Machine-learning estimates for materials that may not exist.

With ML-r2SCAN meta-GGA, we obtain for the yttrium indium phosphide Y₂InP (Cmcm) a cohesive energy of the solid of 4.71 eV/atom. Calculations on Ni–Mo–Zr metallic glass (69 at.% Ni, 21 at.% Mo and 10 at.% Zr) with ML-r2SCAN meta-GGA (remark: a learned potential made the glass) yield an average coordination number of 12.2. With ML-r2SCAN meta-GGA, we obtain for tetragonal Cu₃SnS₄ a cohesive energy of the solid of 3.76 eV/atom. With ML-r2SCAN+rVV10 with HSE06 band edges, we obtain for the Cu₂CdSiTe₄(110)/hexagonal GaN(112̄0) heterojunction an Ec(Cu₂CdSiTe₄) - Ec(GaN) of -0.50 eV. With ML-r2SCAN meta-GGA, we obtain for the Y-Zn-Al compound YZn₁₁Al (C2/m) a density of states at the Fermi energy of 0.202 per eV per atom. With ML-r2SCAN+rVV10, we obtain for the lanthanum strontium manganese silicide LaSrMnSi (R3m) a density of states at the Fermi energy of 0.445 per eV per atom. Calculations on Al2SnS (I-42d) (at 300 K) with ML-r2SCAN meta-GGA yield a lattice thermal conductivity of 9.2 W m⁻¹ K⁻¹. Calculations on CoMn2O6 (P-31m) with ML-r2SCAN+U yield a bandgap calculated with spin–orbit coupling (SOC) of 1.59 eV. Calculations on Mg3Al9Si2Ru10 (P3221) with ML-r2SCAN meta-GGA yield an imaginary dielectric function ε2 (interband only) at 2 eV of 17.2. Calculations on the Sm₂O₂Te(103)/Cu₂O(110) heterojunction with ML-r2SCAN+rVV10 with HSE06 band edges (remark: 4f levels left out) yield an Ec(Sm₂O₂Te) - Ec(Cu₂O) of 0.27 eV. Calculations on Ti₄C₂P (Fmmm) with ML-r2SCAN meta-GGA yield an elastic tensor component C44 of 124.5 GPa. With ML-r2SCAN meta-GGA, we obtain for SbRh₂Ga₂ (Fddd) a resistivity–mean free path product (ρλ) of 18.9 ×10⁻¹⁶ Ω m². With ML-r2SCAN meta-GGA, we obtain for Zn5PaN5 (P21) a m*_DOS,h of 2.25 m_e. With ML-r2SCAN meta-GGA, we obtain for grossite (CaAl₄O₇) a stabilisation energy of the electron polaron of 170 meV. With ML-r2SCAN meta-GGA, we obtain for the Hf-Mg-Mn-Pt compound Hf₈MgMn₃Pt₄ (C2/m) a spectral extent of optical hyperbolicity of 0.000 eV. With ML-r2SCAN meta-GGA, we obtain for the Zr-Zn-Fe-Ag compound Zr₂Zn₁₈Fe₃Ag₃ (Cm) a reflectance at the dip of 55.0 %.